ML-DFT-HSE06 gives ThAc2CaN4 (space group I4/mmm, no. 139) a predicted VBM–CBM gap of 0.89 eV.
ML-DFT-HSE06 predicts that Li3GeSSe2 (space group P-1, no. 2) has a predicted VBM–CBM gap of 2.99 eV.
ML-HSE06 with spin-orbit coupling predicts that C4H4N6O7 (space group P-1) has a predicted VBM–CBM gap of 3.46 eV.
ML-DD-RSH-CAM with spin-orbit coupling predicts that Lu2MnO2Se2 (space group P-1) has a predicted VBM–CBM gap of 3.10 eV.
ML-DFT-HSE06 predicts that Ru4Cu3BaO12 (space group Im-3, no. 204) has a predicted VBM–CBM gap of 0.00 eV.
ML-DFT-HSE06 gives GaRbAsH (space group P3m1, no. 156) a predicted VBM–CBM gap of 1.70 eV.
ML-DFT-HSE06 gives Os5Rh6Si (space group Immm, no. 71) a predicted VBM–CBM gap of 0.00 eV.
ML-DFT-HSE06 gives Nb4IrGa3Bi8O27N (space group P1, no. 1) a predicted VBM–CBM gap of 1.82 eV.